Estimates for ideal, clean interfaces

compound, functional, remark, work of separation [J/m²]
ScSi(111) [Cmcm] on GaN(110) [F-43m], estimated r²SCAN+rVV10, this method failed a lab check: work of separation, 2.7